Surrogate-model predictions

Ni substituting Co and migrating via a Co vacancy in CoSi2 (fluorite-type) was studied in ML-r2SCAN, where its migration energy equals 2.57 eV.